Formula, Symmetry, Functional, Result
Li₆Sr₃Nb₂O₁₁, "Pmma, #51", ML-DFT-r2SCAN, vibrational free energy (100 K) 64.6 meV/atom
Mg₃NiPd₁₂B₂, "R3m, #160", ML-DFT-r2SCAN, permittivity at 633 nm (ε2) 19.0
MnIrF₆, "P1̄, #2", ML-DFT-r2SCAN, log moment slope with log volume 0.09
CaSeN3, C2/m, ML-DFT-r2SCAN, electron density of states mass 2.37 m_e
Fe₄RhMg₄, "I4/mmm, #139", ML-DFT-r2SCAN, interband ε2 (1.25 eV) 25.6
YCoCu2W3O14, Cmmm, ML-r2SCAN+U, largest atomic moment 2.58 μB
PmHoB₄, "P6/mmm, #191", ML-DFT-r2SCAN, resistivity times mean free path 12.4 ×10⁻¹⁶ Ω m²
SnCrNbO₆, "P4₂nm, #102", ML-r2SCAN+U, magnon bandwidth 2.5 meV
Ga3AlF6, Pna21, ML-r2SCAN+U, hole mass (along c) 3.3 m_e
Sc₂MgZrN, "P4/mmm, #123", ML-DFT-r2SCAN, universal anisotropy index 0.079
Hf2ZnSb7S9, R-3m, ML-DFT-r2SCAN, states at the Fermi level 0.183 per eV per atom
WTe₄Cl₆, "C2/c, #15", ML-r2SCAN+rVV10 shifted to the HSE06 gap, refractive index at 589 nm (along c) 2.85